Estimates, from a fitted model

# ML-estimated static dielectric constant; ML-estimated formation enthalpy [eV/at.]; ML-estimated coefficient of thermal conductivity [W/(cm K)]; ML-estimated E_g [eV]; ML-estimated bulk modulus B [GPa]
YbTaSnO6 19, -3.00, 0.0456, 3.9, 174
TiCePO6 17, -3.27, 0.0294, 2.8, 118
Ca2CuPt2O7 10, -1.65, 0.0374, 1.7, 128
FeCuBr4O12 7.4, -0.27, 0.0204, 2.5, 27.4
Tm3ReS8 15, -1.59, 0.0223, 1.1, 76
SmCd4B3O10 12, -2.28, 0.0212, 3.7, 122
PbZr0.43Ti0.57O3 330, -2.59, 0.0177, 3.6, 90
BaTi(CO3)3 11, -2.23, 0.0182, 3.5, 52